Estimated by a model fitted to DFT

Compound  Space group  System  Method  Result
zinc telluride (ZnTe)  -  (Cd_{Zn}–N_{Te}) defect complex  estimated hybrid DFT (HSE06)  E_b for Cd_{Zn}^0 + N_{Te}^- → (Cd_{Zn}-N_{Te})^- (energy released on pairing) 0.26 eV
α-Al2O3  -  (Cl_{O}–Fe_{Al}) defect complex  ML-predicted hybrid DFT (HSE06)  E_b for E_F at the VBM (energy released on pairing) -0.56 eV
gallium arsenide (GaAs)  -  (Cu_{i}–H_{i}) defect complex  ML-estimated hybrid DFT (HSE06)  E_b for Cu_{i}^+ + H_{i}^+ → (Cu_{i}-H_{i})^2+ (energy released on pairing) -0.12 eV
zircon (ZrSiO4)  -  (Zn_{Zr}–Cl_{i}) defect complex  surrogate hybrid DFT (HSE06)  E_b for Zn_{Zr}^0 + Cl_{i}^+ → (Zn_{Zr}-Cl_{i})^+ (energy released on pairing) 1.84 eV
Ge  -  (Te_{Ge}–Cl_{i}) defect complex  ML-estimated hybrid DFT (HSE06)  E_b for Te_{Ge}^2+ + Cl_{i}^0 + e⁻ → (Te_{Ge}-Cl_{i})^+ (energy released on pairing) 0.73 eV
tungstenite (WS2)  P6_3/mmc, No. 194  (Nb_{W}–Si_{W}) defect complex  ML-predicted hybrid DFT (HSE06)  E_b for E_F at midgap (energy released on pairing) -0.46 eV
4H-SiC  -  silicon-site vanadium neighboring silicon-site vanadium  ML-predicted hybrid DFT (HSE06)  E_b for vanadium_{Si}^0 + vanadium_{Si}^+ → (vanadium_{Si}-vanadium_{Si})^+ (energy released on pairing) 0.33 eV
monoclinic ZrO2  -  (Sn_{Zr}–Cr_{i}) defect complex  ML-estimated hybrid DFT (HSE06)  E_b for Sn_{Zr}^0 + Cr_{i}^0 → (Sn_{Zr}-Cr_{i})^0 (energy released on pairing) 0.47 eV
wurtzite GaN  P63mc  Sn on Ga's site next to interstitial Li  estimated hybrid DFT (HSE06)  E_b for E_F at the VBM (energy released on pairing) -0.45 eV
rutile (TiO2)  -  (Be_{Ti}–S_{O}) defect complex  estimated hybrid DFT (HSE06)  E_b for Be_{Ti}^2- + S_{O}^6+ → (Be_{Ti}-S_{O})^4+ (energy released on pairing) 2.53 eV
hexagonal La2O3  P-3m1, No. 164  (Nb_{La}–Y_{La}) defect complex  ML-predicted hybrid DFT (HSE06)  E_b for neutral defects (energy released on pairing) 0.15 eV
Si  -  (Cr_{i}–Cu_{i}) defect complex  ML-hybrid DFT (HSE06)  E_b for Cr_{i}^0 + Cu_{i}^0 → (Cr_{i}-Cu_{i})^0 (energy released on pairing) 0.66 eV
rhombohedral LaAlO3  R-3c, No. 167  (Fe_{La}–Mg_{La}) defect complex  ML-predicted hybrid DFT (HSE06)  E_b for Fe_{La}^0 + Mg_{La}^- → (Fe_{La}-Mg_{La})^- (energy released on pairing) 0.18 eV
CuAu-I ordered InGaAs2  P-4m2  O on As's site next to O on As's site, an ordered alloy  ML-hybrid DFT (HSE06)  E_b for O_{As}^+ + O_{As}^+ → (O_{As}-O_{As})^2+ (energy released on pairing) 0.09 eV
beta-Ga2O3  -  (La_{Ga}–Mo_{Ga}) defect complex  estimated hybrid DFT (HSE06)  E_b for La_{Ga}^0 + Mo_{Ga}^3+ → (La_{Ga}-Mo_{Ga})^3+ (energy released on pairing) 0.12 eV
zinc-blende InP  F-43m  As on In's site next to interstitial O  ML-predicted hybrid DFT (HSE06)  E_b for As_{In}^2+ + O_{i}^0 → (As_{In}-O_{i})^2+ (energy released on pairing) 0.29 eV